crystal, symmetry, functional, result
Zn2NiW, Pmmm, ML-DFT (r2SCAN), hyperbolic spectral bandwidth Δ(ħω) 0.00 eV
VBa11O24, P1, ML-r2SCAN+U and HSE06, n_max − n_min 0.04
SmSeBr, R-3m, ML-r2SCAN+rVV10, specific heat at constant volume at 298 K 0.23 J g⁻¹ K⁻¹
Co5LiTe8, F-43m, ML-DFT (r2SCAN), vibrational free energy F_vib at T = 50 K 30 meV per atom